Compound  Space group  Theory  Remark  Result
ZrNCl  No. 59  ML-r2SCAN+rVV10  -  effective mass of a hole (m*h) 0.66 mₑ
P6_3/mmc Ta3AlC2(0001)/C2/m nickel phosphorus trisulfide (001)  -  ML-r2SCAN+rVV10 with HSE06 band edges  this method failed a lab check  Ec − EF at the interface 1.41 eV
Ni9Si2Te2  No. 119  ML-DFT-r2SCAN  -  plasma energy ħω_p 3.28 eV
I-42d silver indium sulfide (110) on top of P6_3/mmc SrIn2P2(10-10)  -  ML-r2SCAN+rVV10  this method failed a lab check  ideal work of separation (W_sep) 0.73 J m-2